Approximate values: calculated results with some random noise added.

Density functional theory with approximate r2SCAN meta-GGA puts the segregation energy (from the interior of Ge) for the lithium interstitial defect at the interface formed by GaAs on the (001) face of germanium (at a coverage of 1.55 × 10¹⁴ atoms cm⁻²) at -0.1 eV.
For the hydrogen interstitial at the interface between AlAs and the GaAs(001) substrate (at a coverage of 1.56 × 10¹⁴ atoms cm⁻²) (remark: a nearly equal site gives another shift), the shift of the band offsets (AlAs less GaAs) at the approximate HSE06 hybrid DFT level of theory is -0.07 eV.
With exchange and correlation described by approximate r2SCAN meta-GGA, the lowest energy found relative to the nearest pair (charge +1, 4.0 Å apart) for Al on Y's site next to F on O's site in cubic Y2O3 (Ia-3) is about 0.45 eV.
When the TmN(100) (Fm-3m)/LaAlO3(01-12) (R-3c) interface (remark: 4f levels left out) is treated with approximate r2SCAN+rVV10 with HSE06 band edges, the valence offset (film less substrate) is 2.3 eV.
For AlMo on amorphous HfO2 (remark: a learned potential made the glass), the unrelaxed work of separation expected from approximate r2SCAN meta-GGA is 1.94 J/m².
